Surrogate-model predictions

According to ML-estimated r2SCAN+rVV10, Ti₅Al₂C₃ (0001) [R3̄m]/Os (0001) [P6₃/mmc] has an ideal work of separation (W_sep) of 5.64 J/m².
According to ML-estimated r2SCAN+rVV10, Sr₃SnO (100) [Pm3̄m]/LaMg₃ (100) [Fm3̄m] has an ideal work of separation (W_sep) of 1.5 J/m².
According to ML-estimated r2SCAN+rVV10, Zr₂InN (0001) [P6₃/mmc]/BaMoO₃ (100) [Pm3̄m] has an ideal work of separation (W_sep) of 3.62 J/m².
According to ML-estimated r2SCAN+rVV10, TaIrTe₄ (001) [Pmn2₁]/Hf (0001) [P6₃/mmc] has an ideal work of separation (W_sep) of 1.7 J/m².
At the ML-estimated r2SCAN+rVV10 level, Cu(111) on Mo-ended Mo2B(001) (CuAl2 structure) (remark: this method has passed no lab check, and failed one on pairs that react) shows a separation work of 4.02 J/m².
At the ML-estimated r2SCAN+rVV10 level, Ni₃Se₂ (011̄2) [R32]/Rb₂SnCl₆ (110) [Fm3̄m] (remark: this method failed a lab check: work of separation) shows an ideal work of separation (W_sep) of 0.18 J/m².
At the ML-estimated r2SCAN+rVV10 level, La (110) [Fm3̄m]/Ru (0001) [P6₃/mmc] shows an ideal work of separation (W_sep) of 3.37 J/m².
At the ML-estimated r2SCAN+rVV10 level, SrPd₅ (0001) [P6/mmm]/NbPd₃ (001) [I4/mmm] shows an ideal work of separation (W_sep) of 5.12 J/m².
At the ML-estimated r2SCAN+rVV10 level, MoTe₂ (001) [P2₁/m]/Ca₄Sb₂O (001) [I4/mmm] (remark: this method failed a lab check: work of separation) shows an ideal work of separation (W_sep) of 0.43 J/m².
At the ML-estimated r2SCAN+rVV10 level, NiSb₂ (110) [Pnnm]/NaCl (100) [Fm3̄m] (remark: this method failed a lab check: work of separation) shows an ideal work of separation (W_sep) of 0.27 J/m².
According to ML-estimated r2SCAN+rVV10, ZnO₂H₂ (101) [P2₁2₁2₁]/Al₂O₃ (011̄2) [R3̄c] has an ideal work of separation (W_sep) of 1.45 J/m².
At the ML-estimated r2SCAN+rVV10 level, Fm-3m Al(100) on Pmmn Cu3Al(001) shows an ideal work of separation (W_sep) of 2.65 J/m².
According to ML-estimated r2SCAN+rVV10, P21212 Pd7Se4(100) on Cmcm TiSi2(010) has an ideal work of separation (W_sep) of 3.3 J/m².
At the ML-estimated r2SCAN+rVV10 level, YSi (111) [Cmcm]/CaF₂ (111) [Fm3̄m] (remark: this method failed a lab check: work of separation) shows an ideal work of separation (W_sep) of 0.68 J/m².
According to ML-estimated r2SCAN+rVV10, YPd₃ (111) [Pm3̄m]/Ti₃Al (0001) [P6₃/mmc] has an ideal work of separation (W_sep) of 3.92 J/m².
At the ML-estimated r2SCAN+rVV10 level, P-6m2 WC(10-11) on I4/mmm Ba2PbO4(112) (remark: this method failed a lab check: work of separation) shows an ideal work of separation (W_sep) of 3.23 J/m².
According to ML-estimated r2SCAN+rVV10, Fm-3m GeTe(110) on P42/nmc HfO2(001) has an ideal work of separation (W_sep) of 0.36 J/m².
At the ML-estimated r2SCAN+rVV10 level, P63/mmc Ti3Al(10-10) on P63/mmc Zr2InN(0001) shows an ideal work of separation (W_sep) of 3.92 J/m².
According to ML-estimated r2SCAN+rVV10, K₂UO₄ (001) [I4/mmm]/Ba₃P₄ (110) [Fdd2] has an ideal work of separation (W_sep) of 0.41 J/m².
At the ML-estimated r2SCAN+rVV10 level, MgPd (111) [Pm3̄m]/K₂SnCl₆ (111) [Fm3̄m] (remark: this method failed a lab check: work of separation) shows an ideal work of separation (W_sep) of 1.33 J/m².
According to ML-estimated r2SCAN+rVV10, Cr₂AlC (0001) [P6₃/mmc]/NbN (101̄0) [P6̄m2] has an ideal work of separation (W_sep) of 4.01 J/m².
According to ML-estimated r2SCAN+rVV10, ZrRh₃ (111) [Pm3̄m]/VIr₃ (111) [Pm3̄m] has an ideal work of separation (W_sep) of 5.9 J/m².
According to ML-estimated r2SCAN+rVV10, TmIn₃ (100) [Pm3̄m]/LaZn (111) [Pm3̄m] has an ideal work of separation (W_sep) of 2.13 J/m².
According to ML-estimated r2SCAN+rVV10, Cd(0001) on LiTaO3(10−10) (lithium niobate structure) (remark: this method failed a lab check: a work of adhesion's change between two substrates) has a separation work of 0.45 J/m².
At the ML-estimated r2SCAN+rVV10 level, P4/nmm SrHBr(001) on R-3m Ge4As2Te7(0001) shows an ideal work of separation (W_sep) of 0.2 J/m².
At the ML-estimated r2SCAN+rVV10 level, Na (110) [Im3̄m]/Cs₂S₃ (110) [Cmc2₁] (remark: this method failed a lab check: work of separation) shows an ideal work of separation (W_sep) of 0.51 J/m².
According to ML-estimated r2SCAN+rVV10, P4/mmm FePt(001) on P63/mmc Ti2GaC(0001) has an ideal work of separation (W_sep) of 5.32 J/m².
At the ML-estimated r2SCAN+rVV10 level, LaZn (110) [Pm3̄m]/RbHoSe₂ (0001) [R3̄m] (remark: this method failed a lab check: work of separation) shows an ideal work of separation (W_sep) of 0.22 J/m².
At the ML-estimated r2SCAN+rVV10 level, Pnma Ir2Si(100) on P-6m2 NbN(10-11) shows an ideal work of separation (W_sep) of 4.94 J/m².
At the ML-estimated r2SCAN+rVV10 level, VN (100) [Fm3̄m]/Nb₃Te (100) [Pm3̄n] shows an ideal work of separation (W_sep) of 2.54 J/m².
According to ML-estimated r2SCAN+rVV10, BaMoO₄ (001) [I4₁/a]/Cu₂CdSnS₄ (001) [I4̄2m] has an ideal work of separation (W_sep) of 0.52 J/m².
At the ML-estimated r2SCAN+rVV10 level, the Co (0001)/CeO₂ (110) interface (remark: this method failed a lab check: a work of adhesion's change between two substrates) shows a separation work of 1.61 J/m².